# Learned estimates of DFT results for possibly hypothetical materials (not calculations)

formula; method; remark; W_sep [J/m²]
Fm-3m Rb2Se(111) on top of Fm-3m CaO(100); ML-r2SCAN+rVV10; this method failed a lab check; 0.2
Ia-3 In2O3(100) on Fd-3m Si(100); ML-r2SCAN+rVV10; this method failed a lab check; 2.6
Im-3m Cs(110) on top of I4/mmm BaO2(001); ML-r2SCAN+rVV10; this method failed a lab check; 0.7
Fm-3m Au(100) on top of I-42d CuInSe2(110); ML-r2SCAN+rVV10; this method failed a lab check; 1.1
Pm-3m KTaO3(110) on Cmc21 ZrGeTe4(010); ML-r2SCAN+rVV10; this method failed a lab check; 0.3
R-3m KPrO2(0001) on top of Fm-3m LaSb(100); ML-r2SCAN+rVV10; this method failed a lab check; 0.2
P4/nmm BaHI(001) on I41/amd BaCu2O2(100); ML-r2SCAN+rVV10; this method failed a lab check; 0.4
Pnma Sr3SiO(100) on top of Fm-3m CaF2(110); ML-r2SCAN+rVV10; this method failed a lab check; 0.8
P2_1/m Ta2Se3(10-1) on top of P4/mmm K2PdCl4(111); ML-r2SCAN+rVV10; this method failed a lab check; 0.3
Pnma Sb2S3(100) on top of F-43m CdTe(110); ML-r2SCAN+rVV10; this method failed a lab check; 0.2
Fm-3m Ag(100) on top of Pnma Co2Si(001); ML-r2SCAN+rVV10; this method failed a lab check; 2.5
R-3 Mo3Te4(10-11) on I4/mcm Mo2B(101), fit 3; ML-r2SCAN+rVV10; this method failed a lab check; 2.2
Pm-3m SmRh(100) on Cc Cu2SiS3(010); ML-r2SCAN+rVV10; this method failed a lab check; 2.7
P3_121 GeO2(10-10) on top of Fm-3m Pt(111); ML-r2SCAN+rVV10; this method failed a lab check; 2.4
P6_3/mmc NiSb(10-10) on top of Pnma CaTiO3(010), fit 4; ML-r2SCAN+rVV10; this method failed a lab check; 0.5
P6_3/mmc Tc(0001) on top of P6/mmm YCu5(10-10); ML-r2SCAN+rVV10; this method failed a lab check; 3.6